Output of a DFT surrogate for real and hypothetical materials (not simulated directly):

We ran ML-DFT (r2SCAN) on KLiTa2F12 (No. 157) and found that its hole mass (in the ab plane) is 28 m_e.